Sr4Si3Ag4GePd8 in Pm-3m, No. 221 by ML-r²SCAN → bulk modulus 91 GPa